{"formula": "Pm-3m CsBr(110) on Fmmm Rb2P3(111)", "xc": "ML-r2SCAN+rVV10", "remark": "this method failed a lab check", "separation work [J/m^2]": 0.3}
{"formula": "Cs2Br2USe4", "sg": "C2/m, monoclinic", "xc": "ML-HSE06", "predicted bandgap [eV]": 2.1}
{"formula": "Be on amorphous ZrO2", "xc": "ML-r2SCAN", "remark": "a learned potential made the glass", "work of adhesion Wad for rigid separation [J/m^2]": 3.0}
{"formula": "Rb2V2Si3O12", "sg": "C2/c, monoclinic", "xc": "ML-r2SCAN", "incompressibility [GPa]": 41}
{"formula": "tau-boride Hf2Co21B6", "xc": "ML-r2SCAN", "incompressibility [GPa]": 227}
{"formula": "Re/F-terminated diamond(111) Schottky junction", "xc": "ML-r2SCAN", "interface energy per unit area [J/m^2]": -2.2}
{"formula": "Ta0.9Pr0.1O2.4/1L-WS2 heterojunction", "xc": "ML-r2SCAN with hybrid band edges", "remark": "a learned potential made the glass; this method failed a lab check; 4f levels left out", "conduction band discontinuity (insulator relative to the semiconductor) [eV]": 0.9}
{"formula": "neodymium magnesium titanate", "sg": "P2_1/c, monoclinic", "xc": "ML-HSE06", "remark": "4f levels left out", "predicted bandgap [eV]": 5.0}
{"formula": "FePdIn", "sg": "P63/mmc", "xc": "ML-r2SCAN", "incompressibility [GPa]": 133}
{"formula": "tetragonal Sn(110)/cubic GaAs(110)", "xc": "ML-r2SCAN+rVV10", "remark": "this method failed a lab check", "separation work [J/m^2]": 0.9}
{"formula": "monolayer GaTe on TiTe2", "xc": "ML-r2SCAN+rVV10 with HSE06 band edges", "remark": "this method failed a lab check", "Schottky barrier Φn [eV]": 1.3}
{"formula": "Cs14La15Po12Au10N3O10", "sg": "I-4m2, tetragonal", "case": "(001)-oriented surface, from the bulk band edges", "xc": "ML-HSE06", "ionization potential (IP) [eV]": 2.0}